Chapter 3 focuses on ScAsO4, with an ML-estimated highest phonon frequency of 946 wavenumbers.
Just to confirm, the room-temperature ML-estimated highest optical mode frequency of NbCo7.9Sb0.1 is 304 cm-1.
Bi3BTe3O7 sample notes — ML-estimated highest optical mode frequency should be 954 cm⁻¹.
Among its properties, Cs3Sb2Br3.3I5.7 has an ML-estimated highest phonon frequency of 186 cm-1.
The ML-estimated highest zone-centre phonon frequency of Mn3S6Si2 equals 580 wavenumbers.